All results below come from a machine-learned surrogate that estimates what the named method would give; none is a calculation or measurement. Some random noise has been added.

Our ML-HSE06 estimate of the defect-defect binding energy for W on the Si sublattice with C substituting for Ge as its nearest neighbour in SiGe, ordered as zinc blende (the real alloy is random) (remark: all defects neutral) is about 1.2 eV.
Here the sequential binding energy (energy with which the preformed neutral cluster holds one further neutral interstitial) for the Sc_i defect added to a dopant-vacancy complex of composition B2V in silicon is given by ML-HSE06 as about 4.1 eV.
With the ML-HSE06 functional, the binding energy (energy released when two neutral defects form a neutral pair) for silicon containing the Ag interstitial and the F_Si substitutional defect as nearest neighbours works out to 2.4 eV.
For the defect-defect binding energy of a single Zn interstitial and W occupying one Si site side by side in Si (Fd-3m) (remark: all defects neutral), ML-HSE06 yields 1.9 eV.
ML-HSE06 binding energy (neutral pair relative to its separate neutral parts, positive if bound) for a defect pair in SiGe, ordered as zinc blende (the real alloy is random) with Ru at an interstitial site next to Li at a site normally held by Ge: about 2.3 eV.
Using ML-HSE06, we find that the vacancy-dopant cluster binding energy (amount by which the neutral cluster lies below all its isolated neutral parts) for a single Be2PV defect in Ge (Fd-3m) is 2.8 eV.
